Rough figures, taken from calculations and perturbed at random

wurtzite GaN (space group P63mc), Li–Sc defect pair (Li_Ga–Sc_Ga) by approximate hybrid DFT (HSE06) => transition level above valence band (0/-1) 0.54 eV
monoclinic ZrO2 (space group P21/c), Ge–Nb defect pair (Ge_Zr–Nb_Zr) by approximate hybrid DFT (HSE06) => transition level above valence band (+1/-1) 3.6 eV
wurtzite AlN (space group P63mc), B–Mg defect pair (B_Al–Mg_Al) by approximate hybrid DFT (HSE06) => binding energy (positive if they attract) (B_Al(0) + Mg_Al(0) → B_Al–Mg_Al(0)) 0.53 eV
zincblende AlAs, Ta interstitial migration, neutral charge state, unpaired electrons: 1 by approximate DFT (r2SCAN) (remark: The search reached its limit of time before it had tried every likely hop, so a lower path is likelier than usual; If the spin changes on the way, to 3 unpaired electrons, the barrier in r2SCAN could be as low as 2.01 eV) => migration barrier (in all three dimensions) 2.18 eV
2H-WSe2 (space group P63/mmc), Cl on Se's site next to Mo on W's site by approximate hybrid DFT (HSE06) => binding energy (positive if they attract) (Cl_Se(0) + Mo_W(0) → Cl_Se–Mo_W(0)) 0.36 eV
diamond (C), O–S defect pair (O_C–S_C) by approximate hybrid DFT (HSE06) (remark: O_C–S_C(0) has rearranged away from the named sites) => transition level above valence band (+1/0) 2.28 eV
Y3Al5O12 (space group Ia-3d), Sn migration by the interstitial mechanism, garnet, charge +2 by approximate hybrid DFT (HSE06) => migration barrier (in all three dimensions) 0.98 eV
β-Si3N4 (space group P63/m), B–B defect pair (B_Si–B_Si) by approximate hybrid DFT (HSE06) (remark: the host may rearrange around B_Si–B_Si(0)) => binding energy (positive if they attract) (between neutral defects) 1.56 eV
diamond cubic Si (space group Fd-3m), N on Si's site next to interstitial C by approximate hybrid DFT (HSE06) => binding energy (positive if they attract) (N_Si(+1) + C_i(0) → N_Si–C_i(+1)) 3.77 eV
monoclinic HfO2 (space group P21/c), W on Hf's site next to interstitial H by approximate hybrid DFT (HSE06) => binding energy (positive if they attract) (W_Hf(+1) + H_i(-1) → W_Hf–H_i(0)) 1.47 eV
zircon-type ZrSiO4, In interstitial migration, 1+ charge state by approximate DFT (r2SCAN) => migration barrier (along [0 0 1]) 0.16 eV
cubic ZnTe, Cl–vacancy defect pair (Cl_Te–V_Te) by approximate hybrid DFT (HSE06) (remark: Cl_Te–v_Te(0) can rearrange into a lower defect; the host may rearrange around Cl_Te–v_Te(0); v_Te can rearrange into a lower defect) => binding energy (positive if they attract) (between neutral defects) 0.91 eV
MgO (space group Fm-3m), N–vacancy defect pair (N_O–V_O) by approximate hybrid DFT (HSE06) => binding energy (positive if they attract) (Fermi level at mid-gap) 0.47 eV
cubic BAs (space group F-43m), C–vacancy defect pair (C_As–V_As) by approximate hybrid DFT (HSE06) (remark: C_As–v_As(0) can rearrange into a lower defect; v_As(0) can rearrange into a lower defect) => binding energy (positive if they attract) (between neutral defects) 1.64 eV
HfSiO4 (space group I41/amd), Y on Hf's site next to Y on Hf's site by approximate hybrid DFT (HSE06) => binding energy (positive if they attract) (between neutral defects) 0.11 eV
SiC (space group P63mc), S migration by the vacancy mechanism, 4H, on Si's site, paired with a vacancy of Si, charge +1, unpaired electrons: 1 by approximate DFT (r2SCAN) => migration barrier (within the (0 0 1) plane) 5.83 eV
alpha-Al2O3, F–O defect pair (F_O–O_i) by approximate hybrid DFT (HSE06) (remark: F_O–O_i(-1) has rearranged away from the named sites) => binding energy (positive if they attract) (F_O(+1) + O_i(-2) → F_O–O_i(-1)) 3.55 eV
cubic CdTe, Na–H defect pair (Na_Cd–H_i) by approximate hybrid DFT (HSE06) => binding energy (positive if they attract) (Fermi level at the conduction band's bottom) 0.25 eV
rhombohedral LaAlO3, N–vacancy defect pair (N_O–V_Al) by approximate hybrid DFT (HSE06) => transition level above valence band (-3/-4) 2.47 eV
alpha-Ge, B–In defect pair (B_Ge–In_Ge) by approximate hybrid DFT (HSE06) => binding energy (positive if they attract) (Fermi level at the valence band's top) 0.07 eV
InGaZnO4 (space group P2/m), W–vacancy defect pair (W_In–V_In), chemically ordered alloy by approximate hybrid DFT (HSE06) => transition level above valence band (0/-1) 2.79 eV
quartz (SiO2) (space group P3221), C–Na defect pair (C_O–Na_i) by approximate hybrid DFT (HSE06) => transition level below conduction band (0/-1) 3.47 eV
HfZrO4 (space group Pc), W–H defect pair (W_Hf–H_i), chemically ordered alloy by approximate hybrid DFT (HSE06) => binding energy (positive if they attract) (W_Hf(-1) + H_i(-1) → W_Hf–H_i(-2)) 0.18 eV
cubic BN, O–Si defect pair (O_N–Si_B) by approximate hybrid DFT (HSE06) => binding energy (positive if they attract) (O_N(+1) + Si_B(+1) → O_N–Si_B(+2)) -0.74 eV
cubic GaAs, As–C defect pair (As_Ga–C_As) by approximate hybrid DFT (HSE06) => binding energy (positive if they attract) (Fermi level at mid-gap) 0.61 eV
rutile GeO2 (space group P42/mnm), As on Ge's site next to a vacancy of O by approximate hybrid DFT (HSE06) => binding energy (positive if they attract) (Fermi level at mid-gap) -0.19 eV
A-La2O3, Ge–H defect pair (Ge_La–H_i) by approximate hybrid DFT (HSE06) (remark: the host may rearrange around Ge_La–H_i(0)) => binding energy (positive if they attract) (Ge_La(+1) + H_i(-1) → Ge_La–H_i(0)) 0.93 eV